Calculated results with some random noise added

Calculations on substitutional Sr on the La sublattice paired with an Al vacancy in rhombohedral LaAlO3 (R-3c) with approximate HSE06 (remark: the host may rearrange around Sr_La–v_Al(+1); a lower state of Sr_La–v_Al(+1) may be missing; the host may rearrange around Sr_La–v_Al(0)) yield a thermodynamic charge transition level (+1/0) from the valence band of 0.36 eV.
Calculations on N replacing a Ge atom in Ge-I with approximate HSE06 yield a E(0/-1) − E_VBM of 0.21 eV.
With approximate HSE06, we obtain for Li on Ga's site next to interstitial H in wurtzite GaN a transition level above valence band (+1/0) of 0.4 eV.
Calculations on a complex of Zn at a site normally held by Ga and the V_Ga defect at nearest-neighbour separation in zinc-blende GaAs with approximate HSE06 (remark: the host may rearrange around Zn_Ga–v_Ga(-1); Zn_Ga–v_Ga can rearrange into a lower defect) yield a transition level above valence band (-1/-2) of 0.48 eV.
Calculations on substitutional Sn on the Si sublattice beside Mg in place of one Si atom in alpha-quartz SiO2 (P3221) with approximate HSE06 (remark: the host may rearrange around Mg_Si–Sn_Si(0)) yield a 0/-1 charge-state transition energy above the VBM of 3.42 eV.
With approximate HSE06, we obtain for aluminum on the silicon site in 4H-SiC a 0/-1 level, VBM-referenced of 0.43 eV.
With approximate HSE06, we obtain for the nearest-neighbour pair of Ta occupying one W site and substitutional P on the Se site in 2H-WSe2 a transition level above valence band (0/-1) of 0.27 eV.
With approximate HSE06, we obtain for a La_Hf substitution next to yttrium on the zirconium site in HfZrO4 (Pc) (an ordered alloy) (remark: the host may rearrange around La_Hf–Y_Zr(+1)) a transition level above valence band (+1/0) of 0.46 eV.
With approximate HSE06, we obtain for the N_O-Ta_Hf complex in monoclinic HfO2 (P21/c) a transition level above valence band (+3/0) of 1.52 eV.
Calculations on a nearest-neighbor pair of Ti on the Mo site and a C atom occupying a S site in bulk 2H-MoS2 with approximate HSE06 yield a transition level above valence band (0/-1) of 0.21 eV.
With approximate HSE06, we obtain for the first-neighbour pair formed by substitutional Ti on the Mg site and B occupying one Mg site in MgO (Fm-3m) (remark: B_Mg–Ti_Mg(-2) has rearranged away from the named sites; the host may rearrange around B_Mg–Ti_Mg(-2); some electrons of B_Mg–Ti_Mg(-2) may be the host's own; B_Mg–Ti_Mg can rearrange into a lower defect) a (-1/-2) level measured from the valence band maximum of 5.49 eV.
With approximate HSE06, we obtain for Cd occupying one Ga site paired with substitutional Zn on the Ga site at nearest-neighbour distance in 3C-GaP a -1/-2 level, VBM-referenced of 0.69 eV.